| crystal | theory | remark | elastic modulus (E) [GPa] |
|---|---|---|---|
| amorphous Co$_{8}$Si$_{65}$H$_{27}$ (mass density 2.168 g cm⁻³) | ML-r2SCAN+rVV10 | a learned potential made the glass | 92 |